Surrogate-model predictions

crystal & system & functional & remark & result \\
\hline
3C-SiC & nearest-neighbor pair of Ge at a Si site and substitutional Be on the Si sublattice & ML-predicted HSE06 & shallow levels aren't counted & transition level below conduction band (0/-1) 1.81 eV \\
monoclinic HfO2 & C_i defect in the first coordination shell of an interstitial Cu atom & ML-estimated HSE06 & - & binding energy (positive if they attract) (C_i(-2) + Cu_i(+1) → C_i–Cu_i(-1)) 1.5 eV \\
Ga2O3 & +2 state of Co(i), β-phase & ML-estimated r2SCAN & - & kinetic barrier to long-range diffusion 0.3 eV \\
zinc-blende CdTe & K interstitial beside an extra, interstitial C atom & surrogate HSE06 & - & binding energy in the neutral charge state 0.35 eV \\